Estimates, from a fitted model

For each compound: ML-estimated band gap [electron-volts]; ML-estimated elastic modulus E [gigapascals]; ML-estimated highest optical phonon frequency [cm-1]
C0.6N0.4: 4.6 48 1965
K3NaS4Ti: 2.9 23 447
SmMg3As3 (P63/mmc): 1.0 90 296
AlBr2O8P (P21/c, No. 14): 5.1 53 1107
Cu2GeK2S4: 2.5 47 408
Cr2O5Se: 2.9 140 858
Mg0.25Zn0.75F2: 8.4 110 555
CdGa2S1.44Se2.56: 2.8 57 340
Sr2.9Ba0.1InO4Cl: 4.0 100 638
Ag2Rb2Se4Ti: 1.9 32 312
NaO12Rb4ReTe2: 2.7 68 877
B2BaFe2O7: 2.2 100 1302
AgInSe1.95S0.05: 1.3 38 259
KNb0.97Ta0.03Se2O7: 4.0 56 933
As0.3Kr0.7: 5.0 10 225
KTa3(SeO6)2: 4.0 90 980
Se4Y2Zn: 1.8 64 245
CsSr10Bi6O3: 0.68 55 275
GeN2Sr: 3.4 130 826
Y0.4Ga0.6N (P63mc): 3.2 190 703
Sb0.1P0.9: 0.57 57 482
AgH6NO5: 3.7 19 3181
KEuGe0.3Sn0.7S4: 1.6 33 396
FeLiSe2: 0.64 34 331